ML estimates for possibly hypothetical materials.

crystal  symmetry  case  method  remark  formation energy ΔE_f with the Fermi level at the center of the bandgap [eV]
GeSi  F-43m  hydrogen interstitial, under the most favorable growth conditions for the defect  ML-r²SCAN with HSE06 band edges  further charges may be stable  2.2